ML estimates for possibly hypothetical materials (not first-principles results):

According to ML-r²SCAN, amorphous Ta54Nb20Al17Hf9 oxide (remark: a learned potential made the glass) has a static dielectric constant of 16.5. According to ML-r²SCAN, glassy Mg-Lu-O (cation ratio Mg:Lu = 81:19) (remark: a learned potential made the glass) has a static dielectric constant of 11.4. According to ML-r²SCAN, amorphous La42Si41Al17 oxynitride with 34% N (remark: a learned potential made the glass) has a static dielectric constant of 16.0. At the ML-r²SCAN level, glassy Al-B-H (33 at.% B and 3 at.% H, balance Al, ρ = 2.531 g/cm³) (remark: a learned potential made the glass) shows a static dielectric constant of 18.4. At the ML-r²SCAN level, glassy scandium hafnium zinc oxide (Sc0.46Hf0.4Zn0.14O1.63) (remark: a learned potential made the glass) shows a static dielectric constant of 19.6. At the ML-r²SCAN level, glassy hafnium titanium aluminum silicon oxide (Hf0.35Ti0.29Al0.26Si0.1O1.87) (remark: a learned potential made the glass) shows a static dielectric constant of 15.9. According to ML-r²SCAN, glassy HfAlON (23.4 at.% Hf, 15.6 at.% Al, 42.7 at.% O and 18.3 at.% N) (remark: a learned potential made the glass) has a static dielectric constant of 17.5. According to ML-r²SCAN, amorphous Bi77Si23 oxide (remark: a learned potential made the glass) has a static dielectric constant of 21.8.